Estimates for ideal, clean interfaces

Compound	Theory	Remark	Work of separation [J m⁻²]
NbSe2(0001) grown on Ba2NF(0001)	surrogate r2SCAN+rVV10	this method failed a lab check: work of separation	0.67
Fm-3m TaN(100) on Pm-3m TbHg(110)	surrogate r2SCAN+rVV10	-	2.28
P6/mmm NbAu2(10-11) on P6222 NbSi2(10-10)	surrogate r2SCAN+rVV10	-	3.19
GeAsSe(001) grown on Cs2PtC2(11-20)	surrogate r2SCAN+rVV10	-	0.57
TiGe2(010) grown on Rh(100)	surrogate r2SCAN+rVV10	-	4.17
LuNbO4(010) grown on CaCN2(01-12)	surrogate r2SCAN+rVV10	-	0.83
GdNbO4(22-1) grown on Bi4O7(010)	surrogate r2SCAN+rVV10	-	0.5
V5Si3(100) grown on TaMoN(001)	surrogate r2SCAN+rVV10	-	2.79
NbO(100) grown on CaMg2N2(0001)	surrogate r2SCAN+rVV10	this method failed a lab check: work of separation	1.74
C2/m Ni3Sn4(001) on Pm-3m HoMg(110)	surrogate r2SCAN+rVV10	-	2.45
FeAl6(001) grown on Bi2Te2S(0001)	surrogate r2SCAN+rVV10	this method failed a lab check: work of separation	0.66
ZrS2(0001) grown on CeO2(111)	surrogate r2SCAN+rVV10	-	0.49
Tm(10-10) grown on Ni3Ge(100)	surrogate r2SCAN+rVV10	-	4.29
FeNi3(111) grown on Hf2S(0001)	surrogate r2SCAN+rVV10	-	4.59
P6/mmm BaAg5(11-21) on P4/mmm TiAl(101)	surrogate r2SCAN+rVV10	-	2.13
Au(110) grown on NbO(100)	surrogate r2SCAN+rVV10	-	3.28
Cu2WS4(001) grown on AlSb(100)	surrogate r2SCAN+rVV10	-	0.35
P6422 TaSi2(10-11) on R3m Sb2TeSe2(0001)	surrogate r2SCAN+rVV10	this method failed a lab check: work of separation	1.15
C2/m NbTe2(20-1) on Fm-3m HfN(100)	surrogate r2SCAN+rVV10	-	1.55
P63/mcm Y5Si3(0001) on Pnma Ni2Si(101)	surrogate r2SCAN+rVV10	-	2.92
MoN(10-10) grown on PaN(100)	surrogate r2SCAN+rVV10	-	3.52
Er(10-10) grown on YPt2(111)	surrogate r2SCAN+rVV10	-	3.83
hexagonal Co(10-10) grown on ZrMo2(110)	surrogate r2SCAN+rVV10	-	4.41
HfW2(110) grown on bcc W(110)	surrogate r2SCAN+rVV10	-	5.66
LaInO3(100) grown on CaZrO3(100)	surrogate r2SCAN+rVV10	-	2.94
I-42d ZnCN2(110) on Fm-3m Na2Te(111)	surrogate r2SCAN+rVV10	-	0.4
interface between Rh(001) and HfN(001) (rock salt structure)	surrogate r2SCAN+rVV10	this method has passed no lab check, and failed one on pairs that react	4.42
Rh(100) grown on Ir3Ge7(100)	surrogate r2SCAN+rVV10	-	4.18
MgCN2(11-20) grown on InF3(10-14)	surrogate r2SCAN+rVV10	-	1.6
NdPO4(001) grown on BaMg2Bi2(10-11)	surrogate r2SCAN+rVV10	-	0.75
interface between Nb(110) and CdF2(110) (fluorite structure)	surrogate r2SCAN+rVV10	this method failed a lab check: a work of adhesion's change between two substrates	2.52
Pt(111) grown on Cr2O3(10-11)	surrogate r2SCAN+rVV10	this method failed a lab check: work of separation	1.82